Approximate values from a learned model for materials that may not exist (not first-principles results)

Calculations on amorphous tantalum titanium aluminum oxide (Ti/(Ta+Ti+Al) = 0.3, Al/(Ta+Ti+Al) = 0.25) with ML-r2SCAN+rVV10 (remark: a learned potential made the glass) yield a formation energy of -3.14 eV/atom.
With ML-r2SCAN+rVV10, we obtain for amorphous niobium zirconium oxide (Zr/(Nb+Zr) = 0.5) (remark: a learned potential made the glass) a formation energy of -3.23 eV/atom.
With ML-r2SCAN+rVV10, we obtain for amorphous Ge-Zr-Te-Se (29 at.% Zr, 18 at.% Te and 3 at.% Se, balance Ge) (remark: a learned potential made the glass) a formation energy of -0.35 eV/atom.
With ML-r2SCAN+rVV10, we obtain for amorphous Ga33In29Si21Zn17 oxide (remark: a learned potential made the glass) a formation energy of -2.11 eV/atom.
With ML-r2SCAN+rVV10, we obtain for amorphous lanthanum aluminum niobium oxide (Al/(La+Al+Nb) = 0.31, Nb/(La+Al+Nb) = 0.18) (remark: a learned potential made the glass) a formation energy of -3.46 eV/atom.
With ML-r2SCAN+rVV10, we obtain for amorphous B67Si26Sr7 oxide (remark: a learned potential made the glass) a formation energy of -2.71 eV/atom.
Calculations on amorphous hafnium yttrium titanium oxide (Hf₀.₈₂Y₀.₁₂Ti₀.₀₆O₁.₉₄) with ML-r2SCAN+rVV10 (remark: a learned potential made the glass) yield a formation energy of -3.74 eV/atom.
With ML-r2SCAN+rVV10, we obtain for amorphous Si82Fe18 oxide (remark: a learned potential made the glass) a formation energy of -2.86 eV/atom.
Calculations on amorphous Sb62Ge4Zr34 with ML-r2SCAN+rVV10 (remark: a learned potential made the glass) yield a formation energy of -0.35 eV/atom.
Calculations on amorphous SiN₀.₈₁₈ (density 2.854 g/cm³) with ML-r2SCAN+rVV10 (remark: a learned potential made the glass) yield a formation energy of -0.72 eV/atom.
Calculations on amorphous hafnium scandium silicon oxide (Sc/(Hf+Sc+Si) = 0.35, Si/(Hf+Sc+Si) = 0.2) with ML-r2SCAN+rVV10 (remark: a learned potential made the glass) yield a formation energy of -3.59 eV/atom.
Calculations on amorphous Ni-B (22 at.% B, balance Ni) with ML-r²SCAN (remark: a learned potential made the glass) yield a formation energy of -0.07 eV/atom.
With ML-r²SCAN, we obtain for amorphous Mo-Ta-Zr (31 at.% Ta and 22 at.% Zr, balance Mo) (remark: a learned potential made the glass) a formation energy of 0.19 eV/atom.
Calculations on amorphous Fe-B-Zr (8 at.% B and 4 at.% Zr, balance Fe) with ML-r²SCAN (remark: a learned potential made the glass) yield a formation energy of 0.08 eV/atom.
Calculations on amorphous Ge-Se-As-Te (25 at.% Se, 17 at.% As and 12 at.% Te, balance Ge) with ML-r2SCAN+rVV10 (remark: a learned potential made the glass) yield a formation energy of 0.00 eV/atom.
With ML-r2SCAN+rVV10, we obtain for amorphous Si57Al23B20 oxide (remark: a learned potential made the glass) a formation energy of -2.91 eV/atom.
Calculations on amorphous lead strontium hafnium tantalum oxide (Sr/(Pb+Sr+Hf+Ta) = 0.27, Hf/(Pb+Sr+Hf+Ta) = 0.23, Ta/(Pb+Sr+Hf+Ta) = 0.07) with ML-r2SCAN+rVV10 (remark: a learned potential made the glass) yield a formation energy of -2.64 eV/atom.
With ML-r²SCAN, we obtain for amorphous W-Hf (37 at.% Hf, balance W) (remark: a learned potential made the glass) a formation energy of 0.26 eV/atom.
With ML-r²SCAN, we obtain for amorphous Co-Y-P (17 at.% Y and 11 at.% P, balance Co) (remark: a learned potential made the glass) a formation energy of -0.17 eV/atom.
With ML-r2SCAN+rVV10, we obtain for amorphous Si96Al4 oxynitride with 35% N (remark: a learned potential made the glass) a formation energy of -2.19 eV/atom.
Calculations on amorphous SiC₀.₃₁₆ (density 2.435 g/cm³) with ML-r2SCAN+rVV10 (remark: a learned potential made the glass) yield a formation energy of 0.27 eV/atom.
With ML-r²SCAN, we obtain for amorphous Si-Zr-Sr (7 at.% Zr and 6 at.% Sr, balance Si) (remark: a learned potential made the glass) a formation energy of 0.12 eV/atom.
With ML-r2SCAN+rVV10, we obtain for amorphous B45Hf36Y19 oxynitride with 55% N (remark: a learned potential made the glass) a formation energy of -2.22 eV/atom.
With ML-r²SCAN, we obtain for amorphous Co-Al-B (26 at.% Al and 14 at.% B, balance Co) (remark: a learned potential made the glass) a formation energy of -0.12 eV/atom.